At the ML-r2SCAN level, tetragonal Co2IrGa3 in No. 121 shows a minimum reflectance of the dip of 42.3 %.

According to ML-r2SCAN, Ca2NiRuRh2 in P-4m2 has a minimum reflectance of the dip of 54.8 %.

According to ML-r2SCAN, Sc6MgRh5 in Immm has a minimum reflectance of the dip of 32.5 %.

According to ML-r2SCAN, tetragonal Sr2ZnRuGe2 in No. 99 has a minimum reflectance of the dip of 36.3 %.